None of the values below was calculated or measured; each is a machine-learned estimate of what the named method would yield. Some random noise has been added.

Evaluating the segregation energy (best interface site versus semiconductor bulk, negative values favour pile-up) for ScIn3 (relaxed from COD 1539387) on SiGe (001) with the Sn_Si substitutional defect at the interface (remark: an idealized interface) with ML-estimated DFT-r2SCAN gives -0.6 eV.
We report the ML-estimated DFT-r2SCAN energy of segregation (dopant at the optimal interface site minus dopant in the semiconductor) for one Ta atom in an interstitial position in the interfacial region of Al2O3/Si (001) (remark: an idealized interface; a learned potential made the glass) as -0.20 eV.
At the ML-estimated DFT-r2SCAN level, the relaxed separation work (lower of the values for leaving the impurity on the film or on the substrate) for Na (110) deposited over S at a dose of 7.7e14 cm^-2 on B-terminated ZrB2 (0001) (remark: not checked against measurements) is 0.09 J/m^2.
Based on ML-estimated DFT-HSE06, the neutral-pair binding energy (positive when the pair is more stable than its separate neutral parts) for the N adatom and one B atom adsorbed on the sheet in adjacent positions in the monolayer MoSe2 lattice is estimated at about 1.8 eV.
What does ML-estimated DFT-HSE06 give for the binding energy (positive if they attract) (between neutral defects) of a pair made of interstitial Ti and substitutional C on the O site (Ti_i–C_O) in zircon-type HfSiO4? about 6.6 eV.
Our ML-estimated DFT-HSE06 estimate of the overall binding energy for the vacancy-dopant cluster AsBe3V in Si (elemental silicon) (remark: all defects neutral) is 6.4 eV.
Estimated relaxed separation work (lower of the values for leaving the impurity on the film or on the substrate) for Au (111) deposited over an amount of H equivalent to 1/4 ML on TiSi (001) (remark: not checked against measurements) (ML-estimated DFT-r2SCAN): about 1.8 J/m^2.
Within the ML-estimated DFT-HSE06 approximation, the complex binding energy (neutral pair from neutral constituents, isolated defects minus complex) for F on O's site next to interstitial B in monoclinic ZrO2 (P21/c) takes the value -0.6 eV.
Density functional theory with ML-estimated DFT-HSE06 puts the pairing energy (positive if bound) for neutral defects for As on O's site next to interstitial Li in α-quartz SiO2 (P3221) at about 3.9 eV.
The table lists the ML-estimated DFT-HSE06 binding energy E_b (neutral defects, energy cost of separating the pair) for Cd on Si's site next to Na on Si's site in α-quartz SiO2 (P3221) as 4.54 eV.
At the ML-estimated DFT-r2SCAN level, the segregation energy (negative when the best interface site is more stable than a site inside the semiconductor) for an interstitial Zn atom at the interface between Ru2Si and SiGe (110) (remark: an idealized interface) is -2.18 eV.
In the case of the complex formed by a substitutional S impurity at the O site and a B interstitial defect (S<sub>O</sub>–B<sub>i</sub>) in sinoite (Si<sub>2</sub>N<sub>2</sub>O), the complex binding energy for neutral defects (positive if bound) from ML-estimated DFT-HSE06 is about 0.3 eV.
The predicted E_bind (neutral defects, positive means attraction) for the C_i-Pt_i complex in α-Ge, using ML-estimated DFT-HSE06, is about 0.9 eV.
Modelling As on a host lattice site at an interface site in the AuCu/Si (001) stack (remark: an idealized interface) with ML-estimated DFT-r2SCAN, one finds that the segregation energy (dopant energy at the best interface site minus that inside the semiconductor) is -0.5 eV.
The ML-estimated DFT-r2SCAN value of the segregation energy (final minus initial energy as the dopant leaves the semiconductor interior for the best interface site) for a single Zn interstitial at an interface site in the Ni3Ge/Si (110) stack (remark: an idealized interface) is -2.2 eV.
Property: interstitial trapping energy (energy before capture minus energy after, neutral charge states throughout); system: a dopant-vacancy complex of composition Ge2V in diamond cubic Si (No. 227) with interstitial Pd attached; ML-estimated DFT-HSE06 value: 3.5 eV.
In this work, the binding energy of the complex (energy cost of separating the pair) for neutral defects for a Co_i-Ta_i pair in CuAu-I ordered In0.5Ga0.5As (ordered alloy phase) at the ML-estimated DFT-HSE06 level is 1.83 eV.
Question: For As on O's site next to interstitial Cr in monoclinic ZrO2 (P21/c), what is the complex binding energy for neutral pair from neutral constituents (energy released on pairing) in ML-estimated DFT-HSE06? Answer: about 3.4 eV.
